A machine-learned model estimated all of the following values to approximate the stated functional; they are not calculations or measurements. Some random noise has been added.

The ML-estimated DFT-r2SCAN prediction for the segregation energy (energy change on moving the dopant from inside the semiconductor to its most stable interface site) of YSn₃ on Ge (100) with Be on the Ge sublattice at the interface (remark: an idealized interface) is -0.6 eV.
The work of separation obtained with ML-estimated DFT-r2SCAN for Sb (0001) on W₂C (111) with 10.9 atoms/nm² of Ti between them (remark: not checked against measurements) is 2.6 J/m².
Evaluating the Eb (neutral pair from neutral constituents, positive = bound) for Al on Si's site next to interstitial Na in zinc-blende SiGe (F-43m, an ordered alloy) with ML-estimated DFT-HSE06 gives 1.8 eV.
In the case of Sc on Si's site next to interstitial Fe in zinc-blende SiGe (F-43m, an ordered alloy), the binding energy (positive if they attract) (between neutral defects) from ML-estimated DFT-HSE06 is 0.9 eV.
For the binding energy of the complex for neutral pair from neutral constituents (positive if bound) of Bi(Mo)–As(S) in molybdenite (molybdenum disulfide) (P6_3/mmc), ML-estimated DFT-HSE06 yields 0.4 eV.
Q: What is the ML-estimated r2SCAN+rVV10 film-substrate work of separation (including relaxation, with the impurity remaining on the surface where it is more stable) for Cr (110) on PbWO₄ (101) with 0.17 ML of H trapped beneath the film (remark: this method failed a lab check: a work of adhesion's change between two substrates)? A: about 0.77 J/m².
The value we adopt for the ML-estimated DFT-HSE06 binding energy (positive if they attract) (between neutral defects) of a Sc–Hf defect pair (Sc$_{In}$–Hf$_{i}$) in ZB InP is about 0.2 eV.
